ML estimates for materials that may not exist

MoCuRh2 (I4/mmm) was studied in ML-r2SCAN, where its reflectance at a wavelength of 550 nm equals 63.9 %.